# Neural-network predictions (not simulated directly)

When glassy Ba0.6Zr0.2Ga0.2O1.3 is calculated with ML-r2SCAN+rVV10 (remark: a learned potential made the glass), the dens. is 5.3 g/cm3.

We ran ML-r2SCAN+rVV10 on In11Te16 (space group P-4m2, no. 115) and found that its formation energy per atom is -0.4 eV per atom.